Values estimated by a neural network (not first-principles results)

Compound; Functional; Unrelaxed work of separation [J/m²]
Rh(100)/single-layer ZrS3 contact; ML-r2SCAN+rVV10; 3.62
WSi2(110)/single-layer MoSe2 contact; ML-r2SCAN+rVV10; 0.84
TiTe2/single-layer SnS contact; ML-r2SCAN+rVV10; 0.33
Cr(110)/single-layer HfSe2 contact; ML-r2SCAN+rVV10; 1.88
PdBi2/single-layer PdSe2 contact; ML-r2SCAN+rVV10; 0.44
Td-WTe2/single-layer MoSe2 contact; ML-r2SCAN+rVV10; 0.27
Sb(01-12)/single-layer PdSe2 contact; ML-r2SCAN+rVV10; 0.36
PtTe/single-layer MoS2 contact; ML-r2SCAN+rVV10; 0.33